Machine-learning estimates, not calculations

monoclinic HfO₂, nitrogen–nitrogen complex (N_O–Nᵢ) | ML-predicted DFT-HSE06 | pair binding energy (> 0 is attractive) for N_O′ + Nᵢ′ -> (N_O-Nᵢ)′′: -0.09 eV
alpha-Al₂O₃, cadmium–nitrogen complex (Cd_Al–N_O) | ML-predicted DFT-HSE06 (remark: shallow levels aren't counted) | (2−/1−) double acceptor level above the valence band: 3.84 eV
alpha-quartz O₂Si, calcium–tin complex (Ca_Si–Sn_Si) | ML-DFT-HSE06 | pair binding energy (> 0 is attractive) for neutral pair from neutral constituents: 0.88 eV
HfO₄Si (I4₁/amd, No. 141), arsenic–potassium complex (As_O–K_Hf) | ML-estimated DFT-HSE06 (remark: shallow levels aren't counted) | (1−/0) acceptor level above the valence band: 2.99 eV
GaN, antimony–gallium complex (Sb_Ga–Gaᵢ) | ML-predicted DFT-HSE06 (remark: shallow levels aren't counted) | (3+/5+) transition level above the valence band: 1.13 eV
zinc-blende Si₀.₅Ge₀.₅, carbon–lithium complex (C_Si–Liᵢ), alloy with ordered site occupancy | estimated DFT-HSE06 | pair binding energy (> 0 is attractive) for C_Si× + Liᵢ• -> (C_Si-Liᵢ)•: -0.06 eV
ordered Hf₀.₅Zr₀.₅O₂ (Pc, No. 7), iodine–titanium complex (I_O–Ti_Hf), alloy with ordered site occupancy | ML-predicted DFT-HSE06 | pair binding energy (> 0 is attractive) for Fermi level in the middle of the gap: 0.9 eV
AsGa, beryllium–lanthanum complex (Be_Ga–La_Ga) | ML-estimated DFT-HSE06 | pair binding energy (> 0 is attractive) for Be_Ga′ + La_Ga× -> (Be_Ga-La_Ga)′: 0.21 eV
4H-CSi (P6₃mc, No. 186), barium–oxygen complex (Ba_Si–O_C) | estimated DFT-HSE06 | pair binding energy (> 0 is attractive) for Ba_Si′′ + O_C•• -> (Ba_Si-O_C)×: 4.37 eV
cubic O₃Y₂, zirconium atom occupying an yttrium lattice site next to interstitial vanadium | ML-estimated DFT-HSE06 (remark: shallow levels aren't counted) | (1+/2+) double donor level below the conduction band: 1.48 eV
β-Ga₂O₃, yttrium–zinc complex (Y_Ga–Zn_Ga) | estimated DFT-HSE06 (remark: shallow levels aren't counted) | (1−/0) acceptor level above the valence band: 1 eV
bixbyite In2O3 (Ia-3), S on O's site next to interstitial Cu | surrogate DFT-HSE06 (remark: shallow levels aren't counted) | (2+/3+) triple donor level below the conduction band: 1.64 eV
AlAs, beryllium diffusing interstitially, neutral | surrogate DFT-r2SCAN | migration barrier: 0.63 eV
diamond-cubic Ge (Fd-3m), interstitial Fe next to interstitial Ni | estimated DFT-HSE06 | pair binding energy (> 0 is attractive) for Feᵢ× + Niᵢ× -> (Feᵢ-Niᵢ)×: 0.22 eV
2H-MoS₂ (P6₃/mmc, No. 194), titanium–titanium complex (Ti_Mo–Ti_Mo) | ML-DFT-HSE06 (remark: shallow levels aren't counted) | (2−/1−) double acceptor level above the valence band: 0.51 eV
A-type La₂O₃, fluorine–tantalum complex (F_O–Ta_La) | ML-DFT-HSE06 (remark: shallow levels aren't counted) | (3−/1−) transition level above the valence band: 5.07 eV
β-N₄Si₃, tantalum–tantalum complex (Ta_Si–Ta_Si) | ML-DFT-HSE06 (remark: shallow levels aren't counted) | (0/1+) donor level above the valence band: 3.3 eV
N₂OSi₂ (Cmc2₁, No. 36), fluorine–nickel complex (Fᵢ–Niᵢ) | estimated DFT-HSE06 | pair binding energy (> 0 is attractive) for Fᵢ′ + Niᵢ′′ -> (Fᵢ-Niᵢ)′′′: 0.34 eV
ZnO (P63mc), B migration by the vacancy mechanism, wurtzite, on Zn's site, paired with a vacancy of Zn, charge -1 | ML-DFT-r2SCAN | migration barrier: 2.03 eV
rutile O₂Sn, chromium diffusing interstitially, +1 charge state | ML-predicted DFT-HSE06 | migration barrier: 0.44 eV
hexagonal BN, germanium–tungsten complex (Ge_B–W_B) | ML-predicted DFT-HSE06 | pair binding energy (> 0 is attractive) for Ge_B′ + W_B′ -> (Ge_B-W_B)′′: 0.54 eV
InP, gallium–yttrium complex (Ga_P–Y_In) | ML-estimated DFT-HSE06 (remark: shallow levels aren't counted) | (2+/4+) transition level above the valence band: 0.04 eV
Si, magnesium–chlorine complex (Mg_Si–Clᵢ) | surrogate DFT-HSE06 | pair binding energy (> 0 is attractive) for Mg_Si′ + Clᵢ• -> (Mg_Si-Clᵢ)×: 1.58 eV
2H-S₂W (P6₃/mmc, No. 194), selenium–strontium complex (Se_S–Sr_W) | ML-predicted DFT-HSE06 (remark: shallow levels aren't counted) | (1−/0) acceptor level above the valence band: 0.5 eV
rutile O₂Ti, hafnium–tin complex (Hf_Ti–Sn_Ti) | surrogate DFT-HSE06 | pair binding energy (> 0 is attractive) for neutral pair from neutral constituents: -0.12 eV
SnO (P4/nmm), Fe migration by the interstitial mechanism, tetragonal, charge +2 | ML-DFT-r2SCAN | migration barrier: 0.69 eV
2H-Se₂W, titanium–nickel complex (Ti_W–Niᵢ) | estimated DFT-HSE06 | pair binding energy (> 0 is attractive) for neutral pair from neutral constituents: 1.42 eV
CuAu-type In₀.₅Ga₀.₅As, iron–lithium complex (Feᵢ–Liᵢ), alloy with ordered site occupancy | ML-DFT-HSE06 (remark: shallow levels aren't counted) | (1+/2+) double donor level above the valence band: 0.27 eV
MgO, carbon–vacancy complex (C_O–V_O) | estimated DFT-HSE06 | pair binding energy (> 0 is attractive) for C_O× + V_O• -> (C_O-V_O)•: 0.79 eV
alpha-quartz GeO₂, lithium–phosphorus complex (Li_Ge–P_Ge) | surrogate DFT-HSE06 | pair binding energy (> 0 is attractive) for neutral pair from neutral constituents: 5.36 eV
GaP (F-43m), W migration by the interstitial mechanism, zinc-blende, charge 0 | surrogate DFT-HSE06 | migration barrier: 1.32 eV
GaInO₄Zn (P2/m, No. 10), silver–nitrogen complex (Ag_Ga–Nᵢ), alloy with ordered site occupancy | ML-estimated DFT-HSE06 | pair binding energy (> 0 is attractive) for Ag_Ga′ + Nᵢ•• -> (Ag_Ga-Nᵢ)•: 2.06 eV